ScIr6Bi5 (Immm, no. 71)
functional: ML-DFT (r2SCAN)
reflectivity (633 nm): 55.8 %